Rough figures, taken from calculations and perturbed at random

Task: estimate the approximate HSE06 result for a single Ga atom replacing Zn as a nearest neighbour of Sn on the Zn sublattice in wurtzite ZnO.
Answer: Fermi-level-dependent binding energy at the conduction band's bottom -0.06 eV

Task: estimate the approximate HSE06 result for the Mg_Si-Ti_Si pair in 4H-SiC (space group P63mc).
Answer: complex binding energy for total charge 0 0.33 eV

Task: estimate the approximate HSE06 result for the first-neighbour pair formed by the La-on-Hf substitution and one F atom in place of a host O atom in hafnon (HfSiO4) (remark: the host may rearrange around F_O–La_Hf(-2); the host may rearrange around F_O(-1)).
Answer: pair binding energy for a Fermi level at the conduction band's bottom -0.19 eV

Q: What does approximate HSE06 give for the first-neighbour pair formed by the O monovacancy and a vacancy on the O sublattice in baddeleyite (ZrO2)?
A: The binding energy of the complex formed via v_O(0) + v_O(0) → v_O–v_O(0) is -0.03 eV.

Task: estimate the approximate HSE06 result for calcium substituting for gallium beside carbon in place of one nitrogen atom in wurtzite GaN (remark: C_N–Ca_Ga(+4) may not be converged; the host may rearrange around C_N(+3)).
Answer: binding energy at E_F = the valence band's top 3.59 eV

Q: What does approximate HSE06 give for a complex of a C_O substitution and Zn in place of one In atom in bixbyite In2O3 (remark: C_O–Zn_In(+5) may not be converged; C_O(+6) may not be converged; the host may rearrange around Zn_In(+1))?
A: The Fermi-level-dependent binding energy at the host's own trapped hole's level is 2.29 eV.

Task: estimate the approximate HSE06 result for Li on Zn's site next to interstitial F in InGaZnO4 (space group P2/m) (an ordered alloy) (remark: Li_Zn–F_i can rearrange into a lower defect; F_i can rearrange into a lower defect).
Answer: binding energy for Li_Zn(-1) + F_i(0) → Li_Zn–F_i(-1) 0.98 eV

Task: estimate the approximate HSE06 result for the 1NN complex of Ti substituting for Al with one Ca atom in place of a host Al atom in sapphire (Al2O3).
Answer: charge-conserving binding energy for Ca_Al(-1) + Ti_Al(+1) → Ca_Al–Ti_Al(0) 0.59 eV

Q: What does approximate HSE06 give for the Ga_Si-Pt_Si complex in Si-I?
A: The binding energy with the Fermi level at mid-gap is 0.53 eV.

Q: What does approximate HSE06 give for a complex of one La atom in place of a host Hf atom and an interstitial H atom at nearest-neighbour separation in polar orthorhombic HfO2?
A: The pair binding energy (La_Hf(0) + H_i(+1) → La_Hf–H_i(+1)) is 0.01 eV.

Q: What does approximate HSE06 give for N occupying one B site immediately neighbouring the B vacancy in h-BN (remark: v_B can rearrange into a lower defect)?
A: The binding energy of the -1 complex is 0.9 eV.

Task: estimate the approximate HSE06 result for a Hf vacancy beside Si at a Hf site in Hf0.5Zr0.5O2 in hafnia's polar orthorhombic form, with Hf and Zr in alternate (001) planes (remark: the host may rearrange around Si_Hf–v_Hf(0); v_Hf(0) can rearrange into a lower defect; the host may rearrange around v_Hf(0); v_Hf can rearrange into a lower defect).
Answer: complex binding energy for total charge 0 1.33 eV